Estimates, from a fitted model

For each compound: ML-estimated band gap [electron-volts]; ML-estimated hardness H [GPa]
SrAgCrS3 (strontium silver chromium sulfide) | 1.3 2.25
YB(SbO4)2 | 3.6 7.8
Ho4GaSbTe9 | 0.56 2.09
Ba1.75Cu0.425Ag0.075GeSe4 | 1.8 2.44
Be0.35SeZn0.65 | 3.5 2.35
Tl4Zn3Ga6S14 | 2.9 2.23
Tl0.9Na0.1AgTe (thallium sodium silver telluride) | 0.71 0.81
V2Pb0.95Sr0.05O6 (vanadium lead strontium oxide) | 2.6 3.75
Ge0.85Sn0.15S (Pnma) | 1.5 1.28
Eu2GdO4Br | 2.6 5.4
Sr3P2 (Ia-3) | 1.3 2.35
Cs2SeI5.57F0.43 | 1.3 0.63
Sn0.8Cd0.2O2 (tin cadmium oxide) | 3.5 9.6
Bi1.6Sb0.4Te1.7Se1.3 | 0.21 0.78
TaFeSi2O8 | 3.0 10.8
Sb3S2IO11 | 3.5 3.10